Machine-learning estimates, not calculations

wurtzite GaN, complex of Mo in place of one Ga atom and Na in place of one Ga atom
functional: estimated HSE06
remark: shallow levels aren't counted
+2/+1 level relative to the VBM: 0.29 eV